Estimates for ideal, clean interfaces

## TiIr$_{3}$(100) on top of tantalum diboride (10-11)
ML-r2SCAN+rVV10 results
ideal work of separation: 4.58 J m-2